ML-r2SCAN+rVV10 gives trigonal nickel ditelluride (NiTe2) [P-3m1] a direction-averaged coefficient of linear thermal expansion (CLTE) at 300 K of 13.1 ×10⁻⁶ K⁻¹.
ML-r2SCAN gives orthorhombic AlCaGa [Pnma] a direction-averaged coefficient of linear thermal expansion (CLTE) at 300 K of 15.9 ×10⁻⁶ K⁻¹.
ML-r2SCAN predicts that monoclinic UP3H21C9N8O17 [P21] has a direction-averaged coefficient of linear thermal expansion (CLTE) at 300 K of 17.5 ×10⁻⁶ K⁻¹.
ML-r2SCAN predicts that hexagonal Li3N2Rb3 [P6322] has a direction-averaged coefficient of linear thermal expansion (CLTE) at 300 K of 26.3 ×10⁻⁶ K⁻¹.
ML-r2SCAN gives AlGa2P3 [P-31m] a direction-averaged coefficient of linear thermal expansion (CLTE) at 300 K of 7.2 ×10⁻⁶ K⁻¹.
ML-r2SCAN, quasi-harmonic to first order gives tetragonal Ba3Si7Ta5 [P41212] a direction-averaged linear expansion coefficient α_L(300 K) computed with the r2SCAN functional of 8.4 ×10⁻⁶ K⁻¹.
ML-r2SCAN, quasi-harmonic to first order predicts that monoclinic O21Sc4Si6Y2 [C2/m] has a direction-averaged linear expansion coefficient α_L(300 K) computed with the r2SCAN functional of 2.6 ×10⁻⁶ K⁻¹.
ML-r2SCAN, quasi-harmonic to first order predicts that MgZn3Co2Ni4Pd2 [P4mm] has a direction-averaged linear expansion coefficient α_L(300 K) computed with the r2SCAN functional of 13.7 ×10⁻⁶ K⁻¹.